We used a machine-learned model to estimate what the named method would give for every value below; these are not calculations or measurements. Some random noise has been added.

According to surrogate HSE06, the complex binding energy (neutral pair from neutral constituents, positive = bound) for an iron substitutional on silicon complexed with an interstitial nickel atom in zinc-blende Si0.5Ge0.5 (ordered mixed crystal) equals 1.61 eV.
Our surrogate HSE06 estimate of the pair stabilization energy (energy saved by combining two neutral defects into a neutral complex) for the nearest-neighbour pair of the Zn adatom and a single Ni atom replacing Mo in MoSe2 monolayer is 2.54 eV.
Entry for the Au(111)-on-Sc2O3(110) interface carrying a sheet density of 1.1e15 B atoms per cm² (remark: this method failed a lab check: a work of adhesion's change between two substrates): surrogate r2SCAN+rVV10 relaxed film-substrate work of separation = 2.2 J/m².
For the association energy (neutral defects, positive if bound) for Mo on Si's site next to O on Si's site in diamond cubic Si (Fd-3m), the surrogate HSE06 value is 2.11 eV.
[surrogate r²SCAN] The relaxed separation work (lower of the values for leaving the impurity on the film or on the substrate) for the Pd(001)/corundum-structured Al2O3(11-20) junction incorporating 9.8 atoms/nm² of Zr (remark: not checked against measurements) is 2.2 J/m².
For the Rh(111)/MgF2(101) boundary decorated with H at 0.18 monolayer coverage (remark: not checked against measurements), the relaxed work of separation (impurity left on the energetically preferred surface) at the surrogate r²SCAN level of theory is 0.2 J/m².
Estimated relaxed adhesion energy (work per area to split the interface, minimized over which surface keeps the impurity) for TiN(001) on Mo2C(111) with F at 6.1 atoms per nm² between them (remark: not checked against measurements) (surrogate r²SCAN): 0.63 J/m².
For a complex of a copper interstitial and a niobium substitutional (Cu_{i}–Nb_{Ge}) in diamond-cubic Ge, the binding energy (neutral pair from neutral constituents, isolated defects minus complex) at the surrogate HSE06 level of theory is 2.0 eV.
Surrogate HSE06 predicts the binding energy of the complex (neutral defects, positive means attraction) for Fe on Si's site next to S on Ge's site in zinc-blende SiGe (F-43m, an ordered alloy) to be 2.35 eV.
